Surrogate-model predictions for materials that may not exist (not simulated directly):

With ML-r²SCANh, we obtain for monoclinic Zr3TiSn4O12 (Pm) an electronic permittivity of 5.33. Calculations on triclinic Ca3MgZn3CdCu4F24 (P-1) with ML-r²SCAN and HSE06 yield an electronic permittivity of 2.22. With ML-r²SCAN and HSE06, we obtain for Gd3Y13Se3O21 (P31) an electronic permittivity of 4.11. Calculations on hexagonal Ag2TiO3 (P63/mcm) with ML-r²SCAN+U and HSE06 yield an electronic permittivity of 5.94. Calculations on ZnGa2Se4 (I4/m) with ML-HSE06, on the structure from r²SCAN+rVV10 yield an electronic permittivity in HSE06 of 6.47. Calculations on monoclinic NiZrGe2O7 (C2) with ML-r²SCAN yield an electronic permittivity of 3.86. Calculations on orthorhombic Sr3TiGa3SbO12 (Cmcm) with ML-r²SCAN yield an electronic permittivity of 3.74. Calculations on monoclinic Ca3N2 (C2/m) with ML-r²SCAN yield an electronic permittivity of 5.68. Calculations on tetragonal CuMg14BS16 (I-42m) with ML-r²SCAN yield an electronic permittivity by r2SCAN of 4.14. Calculations on hexagonal YGdO3 (P63cm) with ML-HSE yield an electronic permittivity of 3.68. With ML-HSE06, on the structure from r²SCAN+rVV10, we obtain for BaV5(P2Se6)3 (Pc) an electronic permittivity in HSE06 of 7.50. With ML-HSE, we obtain for monoclinic Al2Ga6AsP3S4 (C2/m) an electronic permittivity of 6.95. With ML-HSE, we obtain for monoclinic Sn5P12S5 (P21) an electronic permittivity of 9.8. Calculations on rhombohedral Sn2GeBr6 (R-3c) with ML-HSE yield an electronic permittivity of 5.26. Calculations on monoclinic BaP2 (P21/c) with ML-r²SCAN and r²SCAN+rVV10 yield an electronic permittivity of 9.2. Calculations on monoclinic Ca3CdWSeO9 (C2/m) with ML-r²SCAN yield an electronic permittivity by r2SCAN of 4.48. Calculations on NaZnSnSb (P212121) with ML-HSE yield an electronic permittivity of 18.2. Calculations on La3AlVSe7 (P63) with ML-HSE yield an electronic permittivity of 6.89. With ML-r²SCAN, we obtain for PbMg38O39 (I4/m) an electronic permittivity by r2SCAN of 3.19. With ML-r²SCAN, we obtain for cubic Sr2HoNbO6 (Fm-3m) an electronic permittivity by r2SCAN of 4.22. Calculations on PoI (C2/m) with ML-r²SCAN yield an electronic permittivity by r2SCAN of 11.5. With ML-HSE, we obtain for CsTlZnF6 (Imma) an electronic permittivity of 2.33. Calculations on trigonal CoO2 (P-31m) with ML-HSE yield an electronic permittivity of 8.6. With ML-HSE, we obtain for monoclinic LiAgO2 (C2/m) an electronic permittivity of 5.53.